# A fitted model's guesses for possibly hypothetical materials

Q: What does ML-r²SCAN give for InSr₂O₃F [#129]?
A: The mean electron effective mass is 0.39 electron masses.

Task: estimate the ML-r²SCAN result for InBa₂F₇ [#15].
Answer: mean electron effective mass 0.68 electron masses

Q: What does ML-r2SCAN+U+rVV10 give for CrAlBr₆ [#163]?
A: The mean electron effective mass is 10.8 electron masses.

Task: estimate the ML-r²SCAN result for Ru₂Mg₃CeNa₂O₁₁ [#5].
Answer: mean electron effective mass 21.8 electron masses

Task: estimate the ML-r²SCAN result for CrThBaN₄ [#11].
Answer: mean electron effective mass 1.88 electron masses

Task: estimate the ML-r²SCAN result for LiTlSiF6 [P312].
Answer: mean electron effective mass 0.88 electron masses

Task: estimate the ML-r2SCAN+rVV10 result for AmKFr₂Cl₆ [#225].
Answer: mean electron effective mass 9.8 electron masses

Task: estimate the ML-r²SCAN result for Sr6N3I2Br [P-3m1].
Answer: mean electron effective mass 0.54 electron masses

Q: What does ML-r2SCAN+rVV10 give for Ho3NTe3 [P21/c]?
A: The mean electron effective mass is 1.19 electron masses.

Q: What does ML-HSE06 with spin-orbit coupling where it matters, over all directions give for TaBaKS₄ [#11]?
A: The mean electron effective mass is 1.24 electron masses.

Task: estimate the ML-r²SCAN result for Cd₄SF₆ [#186].
Answer: mean electron effective mass 0.35 electron masses

Task: estimate the ML-r2SCAN+rVV10 result for PaGaKCl₆ [#186].
Answer: mean electron effective mass 30 electron masses

Q: What does ML-r²SCAN give for BiPS₄ [#82]?
A: The mean electron effective mass is 0.72 electron masses.

Q: What does ML-r²SCAN give for Rb2Se2O7 [C2/c]?
A: The mean electron effective mass is 0.72 electron masses.

Task: estimate the ML-r2SCAN+rVV10 result for WO(TeO4)2 [P21/c].
Answer: mean electron effective mass 0.69 electron masses

Q: What does ML-r²SCAN give for CdCsF₄ [#15]?
A: The mean electron effective mass is 7.0 electron masses.